ML-r²SCAN+D3 predicts that Si59Te20S21 glass (at.%) (remark: a learned potential made the glass) has a formation energy of -0.18 eV/atom.